Machine-learning estimates, not calculations

{"compound": "cubic TiRu(111)/tetragonal CaZnF₄(112)", "method": "ML-predicted r2SCAN+rVV10", "remark": "this method failed a lab check: work of separation", "work per unit area to separate the interface into two free surfaces [J/m2]": 1.75}
{"compound": "cubic zinc chromite (110)/orthorhombic lanthanum rhodate (001)", "method": "ML-predicted r2SCAN+rVV10", "work per unit area to separate the interface into two free surfaces [J/m2]": 2.89}
{"compound": "cubic Co₂MnSi(111)/rhombohedral LiRhO₂(0001)", "method": "ML-predicted r2SCAN+rVV10", "remark": "this method failed a lab check: work of separation", "work per unit area to separate the interface into two free surfaces [J/m2]": 1.45}
{"compound": "V(110) on Sr-ended SrHfO3(101) (orthorhombic perovskite structure)", "method": "ML-predicted r2SCAN+rVV10", "remark": "this method failed a lab check: a work of adhesion's change between two substrates", "reversible work per unit area to separate the interface into two free surfaces [J/m2]": 1.73}
{"compound": "orthorhombic tungsten diphosphide (010)/tetragonal titanium aluminide (101)", "method": "ML-predicted r2SCAN+rVV10", "work per unit area to separate the interface into two free surfaces [J/m2]": 2.91}
{"compound": "tetragonal barium titanate (110)/cubic TbNiSb(110)", "method": "ML-predicted r2SCAN+rVV10", "work per unit area to separate the interface into two free surfaces [J/m2]": 1.51}
{"compound": "cubic HoMg(100)/tetragonal Zr₃Si(100)", "method": "ML-predicted r2SCAN+rVV10", "work per unit area to separate the interface into two free surfaces [J/m2]": 2.72}
{"compound": "Fd-3m Pd13Te3(100) on Pa-3 MgSe2(100)", "method": "ML-predicted r2SCAN+rVV10", "remark": "this method failed a lab check: work of separation", "work per unit area to separate the interface into two free surfaces [J/m2]": 1.5}
{"compound": "orthorhombic titanium digermanide (111)/orthorhombic ruthenium diarsenide (010)", "method": "ML-predicted r2SCAN+rVV10", "remark": "this method failed a lab check: work of separation", "work per unit area to separate the interface into two free surfaces [J/m2]": 1.67}
{"compound": "hexagonal vanadium diboride (101̄2)/cubic TiTc(110)", "method": "ML-predicted r2SCAN+rVV10", "work per unit area to separate the interface into two free surfaces [J/m2]": 4.72}
{"compound": "tetragonal Ta₅Ge₃(110)/hexagonal osmium(0001)", "method": "ML-predicted r2SCAN+rVV10", "work per unit area to separate the interface into two free surfaces [J/m2]": 5.12}
{"compound": "cubic platinum(111)/orthorhombic Ru₅Si₃(100)", "method": "ML-predicted r2SCAN+rVV10", "work per unit area to separate the interface into two free surfaces [J/m2]": 4.37}